{"compound": "VRuP2", "space_group": "Pmc2_1", "method": "ML-DFT (r2SCAN)", "K_0 [GPa]": 178}
{"compound": "UZn5C6", "space_group": "C2/m", "method": "ML-DFT (r2SCAN)", "K_0 [GPa]": 119}
{"compound": "LiLuF4", "space_group": "I41/a", "method": "ML-r2SCAN+rVV10", "K_0 [GPa]": 95}
{"compound": "Sr3MnO5", "space_group": "I4/mcm", "method": "ML-r2SCAN+U", "K_0 [GPa]": 85}
{"compound": "K6NpO6", "space_group": "R3", "method": "ML-r2SCAN+D4", "K_0 [GPa]": 41.6}
{"compound": "Ni2ZnAs2", "space_group": "P3m1", "method": "ML-r2SCAN+rVV10", "K_0 [GPa]": 124}
{"compound": "TiTa2Si6", "space_group": "C222", "method": "ML-DFT-PBEsol", "K_0 [GPa]": 185}
{"compound": "In8Pt", "space_group": "P-3m1", "method": "ML-DFT (r2SCAN)", "K_0 [GPa]": 50.6}
{"compound": "Ba4ZnO", "space_group": "P4/nmm", "method": "ML-DFT (r2SCAN)", "K_0 [GPa]": 17.6}
{"compound": "SrInHf3C5", "space_group": "P63mc", "method": "ML-DFT (r2SCAN)", "K_0 [GPa]": 159}
{"compound": "Cu2MnSnTe4", "space_group": "I-42m", "method": "ML-r2SCAN+rVV10", "K_0 [GPa]": 51.5}
{"compound": "YAgThTe4", "space_group": "P31m", "method": "ML-DFT (r2SCAN)", "K_0 [GPa]": 21.6}